Estimated by a model fitted to DFT

γ-AgI(110) deposited on cubic ZnSe₂(100); ML-r2SCAN+rVV10; work of separation 0.37 J/m²
rock-salt HoS(100) deposited on cubic VH₂(111); ML-r2SCAN+rVV10; work of separation 1.31 J/m²
Pm-3m YbIn(110) on I41md TaP(001); ML-r2SCAN+rVV10; work of separation 3.1 J/m²
tetragonal Pb₂ZrTiO₆(110) [perovskite (100)] deposited on hexagonal InGaO₃(11-20); ML-r2SCAN+rVV10; work of separation 2.1 J/m²
rhombohedral NiS(10-11) deposited on monoclinic MgV₂O₆(001); ML-r2SCAN+rVV10 (remark: this method failed a lab check: work of separation); work of separation 0.59 J/m²
P-6m2 WC(10-10) on P4/nmm TaMoN(001); ML-r2SCAN+rVV10; work of separation 2.43 J/m²
tetragonal Hf₃Si₂(110) deposited on hexagonal Pd₂Ge(10-10); ML-r2SCAN+rVV10; work of separation 4.17 J/m²
hexagonal Co(10-10) deposited on tetragonal Ti₄O₅(101); ML-r2SCAN+rVV10; work of separation 4.25 J/m²